ML-r2SCAN meta-GGA predicts that neutral $\mathrm{V_{N}}$ in La1 N4 Nb1 Zn2 [I$\bar{4}$2m] (N-rich) has an E$_f$ of 2.80 eV.

ML-HSE06 + SOC gives the In$_{0.1875}$Ga$_{0.8125}$As$_{0.5625}$P$_{0.4375}$–GaAsP (43.75% P) heterointerface grown on GaAs(110) (remark: this method failed a lab check) a conduction band discontinuity ΔE$_c$ (positive if higher in GaAs$_{0.5625}$P$_{0.4375}$) of 0.11 eV.

ML-HSE06 hybrid DFT gives Ca1 Fe2 N4 O14 [P$\bar{1}$] an optical permittivity ε$_{opt}$ of 2.91.

ML-r²SCAN+rVV10 predicts that Ba2Sc2Bi2P [I4/mmm] has a plasma frequency of 2.05 eV.

ML-HSE06 hybrid DFT predicts that $\mathrm{V_{O}}$ in O18 S6 [P$\bar{1}$] (remark: further charges may be stable) has an acceptor ionization energy (0/−1) of 5.05 eV.

ML-r2SCAN meta-GGA predicts that Ga1 N3 Sr3 [P$\bar{4}$3n] has a valence-band hole effective mass of 2.58 m₀.

ML-r²SCAN+rVV10 predicts that the monoclinic Ag$_2$SiS$_3$(001)/cubic ruthenium disulfide (100) interface (remark: this method failed a lab check) has a work of separation of 0.82 J/m².

ML-r²SCAN+rVV10 predicts that Mn1 S4 Se2 Ti1 W1 [C2/m] (remark: without LO-TO splitting) has a highest Γ-point phonon frequency of 389 cm-1.